HoTcIr (101) [Imma] | ML-r2SCAN | γ_surf: 2.1 J/m2
interface of gallium antimonide with In0.1875Al0.6875Ga0.125As, strained to InP (001) | ML-HSE06 + SOC (remark: this method failed a lab check) | valence band discontinuity ΔE_v (positive if higher in GaSb): 1.1 eV
RbLa2CuS4 [Cmcm], neutral S vacancy defect, S-rich | ML-r2SCAN+rVV10 | ΔE_f: 4.3 eV
SrLa2Ag6 [I4/mmm] | ML-r2SCAN | bulk modulus K: 54 GPa
Sc5SbTe4 [I4/m] | ML-r2SCAN (remark: without LO-TO splitting) | top zone-centre optical mode: 229 cm-1
SrLaZnRuO6 [Pc] | ML-r2SCAN | bulk modulus K: 158 GPa
Lu12GeO20 [I23], interstitial O, in the growth that favours it most | ML-r2SCAN with HSE06 band edges (remark: further charges may be stable) | midgap formation energy: 1.1 eV
lithium oxide (111) on cobalt aluminate (110) | ML-r2SCAN+rVV10 with HSE06 band edges | valence band discontinuity ΔE_v (positive if higher in Li2O): 0.4 eV
Mg2HgZnS4 [I-42m] | ML-r2SCAN | m_e*: 0.24 m₀
Sn3Sb4 [P-43m] | ML-r2SCAN | clamped-ion permittivity ε_∞ computed with the r2SCAN functional: 19
Pd2Zn3In [Fd-3m] | ML-r2SCAN | direction-averaged coefficient of linear thermal expansion (CLTE) at 300 K: 16 ppm/K
melt-quenched amorphous HfKLaOxNy (Hf:K:La = 66:22:12, O:N = 75:25) | ML-r2SCAN (remark: a learned potential made the glass) | static dielectric constant: 18
Sr2WO4S [P2_1/c], single W ↔ S site swap, charge: 0 | ML-r2SCAN | defect formation energy E_form of a closely spaced antisite pair: 9.0 eV
potassium chloride (100) on rhombohedral indium monoselenide (0001) | ML-r2SCAN+rVV10 with HSE06 band edges | valence band discontinuity ΔE_v (positive if higher in KCl): -1.6 eV
CuRhO2 [R-3m], Mg on the Cu site, in the growth that favours it most | ML-r2SCAN with HSE06 band edges (remark: further charges may be stable) | midgap formation energy: 2.4 eV
interface of InGaAs (In fraction 0.875) with In0.5Al0.1875Ga0.3125As0.8125Sb0.1875, strained to InP (001) | ML-HSE06 + SOC (remark: this method failed a lab check) | conduction band discontinuity ΔE_c (positive if higher in In0.5Al0.1875Ga0.3125As0.8125Sb0.1875): 0.4 eV